# Machine-learning estimates for materials that may not exist (not first-principles results)

compound  symmetry  case  functional  remark  result
FeNi₄PdW₂O₁₃  #121  (102) slab  ML-r²SCAN  -  hydrogen adsorption energy calculated with the r²SCAN functional -1.42 eV
Re/InAs(110) stack  -  -  ML-r²SCAN  -  γ_int 1.43 J/m2
Y3As2S  P-3m1  -  ML-r²SCAN+rVV10  -  estimated energy band gap 0.00 eV
MgCO3  R-3c  Li on Mg's site, in the growth that favours it most  ML-r²SCAN with HSE06 band edges  further charges may be stable  formation energy with the Fermi level at midgap -0.40 eV
amorphous aluminum-silicon-tellurium-sulfur (25 at.% Al, 41 at.% Si, 17 at.% Te and 17 at.% S)  -  -  ML-r²SCAN+rVV10  a learned potential made the glass  tensile modulus 61 GPa
Ca  Im-3m  dilute Pd solute  ML-r²SCAN  -  enthalpy of solution from the pure element -0.79 eV
I4/mmm TiGa3(101) on P-6m2 InSe(0001)  -  -  ML-r²SCAN+rVV10  this method failed a lab check  separation work 0.68 J/m2
Cu₃SeO₆  #146  -  ML-r²SCAN+U and HSE06  -  static dielectric constant κ 13.3
C₁₈H₁₀Cl₂Zn₂Se₂  #2  -  ML-r²SCAN+rVV10  -  effective mass of a hole (m*_h) 4.6 mₑ
RbSrBr₃  #62  (010) slab, from the bulk band edges  ML-HSE  -  E_vac − E_VBM 7.02 eV
Sc₅Si₃/c-BN(001) stack  -  -  ML-r²SCAN with HSE06 band edges  this method failed a lab check  E_c − E_F at the interface 3.20 eV
Li₁₀Hf₅Cd₅Cl₁₆F₂₄  #8  -  ML-r²SCAN  -  electron effective mass m* 0.93 mₑ
Li₃AuS₄  #31  -  ML-r²SCAN  -  electronic dielectric constant 5.34
Hf(0001)–monolayer phosphorene interface  -  -  ML-r²SCAN+rVV10  -  unrelaxed separation energy per unit area 5.05 J/m2
Sc₄Ni₅Ge₄B₄  #59  -  ML-r²SCAN  -  bulk modulus B_0 160 GPa
Ba₁₂Ca₆Ga  #148  -  ML-r²SCAN  -  estimated energy band gap 0.00 eV